These calculated values have been blurred a little, so none is exact

cuprite Cu₂O, interstitial H neighboring a Cl substitutional on O by approximate HSE06 → binding energy (positive if they attract) (Cl_O(+1) + H_i(+1) → Cl_O–H_i(+2)) -0.13 eV
HfZrO₄ (No. 7), interstitial H neighboring a Ga substitutional on Hf, ordered alloy structure by approximate HSE06 → binding energy (positive if they attract) (between neutral defects) 5.11 eV
4H-SiC, silicon–carbon divacancy by approximate HSE06 (remark: v_Si can rearrange into a lower defect) → binding energy (positive if they attract) (v_C(+2) + v_Si(-1) → v_C–v_Si(+1)) 3.44 eV